Machine-learning estimates for real and hypothetical materials:

Formula, Space group, Functional, Remark, Result
"Fddd SrN6(001) on Fd-3m Si(111), fit 3", -, ML-r2SCAN+rVV10 with HSE06 band edges, -, valence-band offset (SrN6 minus Si) -2.5 eV
triclinic Nd3Ge2Se4S4Br, P-1, ML-r2SCAN, -, ε(0) 14
CuAu-I-type MnPt (110)/cubic perovskite RbGeI3 (100) Schottky contact, -, ML-r2SCAN+rVV10 with HSE06 band edges, this method failed a lab check, n-type barrier height 0.8 eV
orthorhombic BaAl2Si5, Fdd2, ML-HSE06, -, estimated E_g 0.0 eV